IrLaSr₂ (P3m1)
functional: ML-r²SCAN
visible light transmittance of a 10 nm film: 45 %

In₆CuMgSr₂ (P3̄m1)
functional: ML-r²SCAN
visible light transmittance of a 10 nm film: 21 %

Ga₄AuRhY₂ (I4̄2m)
functional: ML-r²SCAN
visible light transmittance of a 10 nm film: 26 %

Nd₂BC (C2/m)
functional: ML-r²SCAN
visible light transmittance of a 10 nm film: 49 %

Sr3Ni4Al2 (C2/m)
functional: ML-r²SCAN
visible light transmittance of a 10 nm film: 36 %

RhRuNiTa (Pmmm)
functional: ML-r²SCAN
visible light transmittance of a 10 nm film: 9 %

Mo₆PdAs₈ (R3̄)
functional: ML-r²SCAN
visible light transmittance of a 10 nm film: 25 %

Y2Rh2Ga (Immm)
functional: ML-r²SCAN
visible light transmittance of a 10 nm film: 32 %

Sr2ZnGeBi2Pt4 (Pm)
functional: ML-r²SCAN+rVV10
visible light transmittance of a 10 nm film: 32 %

Ni₄CaGe₂ (P4₂/mnm)
functional: ML-r²SCAN
visible light transmittance of a 10 nm film: 30 %

BaCoGe (P4/nmm)
functional: ML-r²SCAN
visible light transmittance of a 10 nm film: 43 %

HgZn₂Y (Pmma)
functional: ML-r²SCAN
visible light transmittance of a 10 nm film: 22 %

Au₂Rh₂Cu₄InV₂Nb (I4/mmm)
functional: ML-r²SCAN
visible light transmittance of a 10 nm film: 16 %

Ga₂RuTi₂ (P4/mbm)
functional: ML-r²SCAN
visible light transmittance of a 10 nm film: 17 %

Cu₄Be₂Ti₃Ge₃ (I4/mmm)
functional: ML-r²SCAN
visible light transmittance of a 10 nm film: 28 %

Y4GeSb2Te (P2/m)
functional: ML-r²SCAN
visible light transmittance of a 10 nm film: 39 %